Within ML-r2SCAN, Zn₄Cu₂WMoO₁₂ (P4/m) is found to have a hole DOS effective mass of 9 mₑ.
Ba₃CaMg₂C₄O₁₄ (Pmna) was studied in ML-r2SCAN, where its hole DOS effective mass equals 8 mₑ.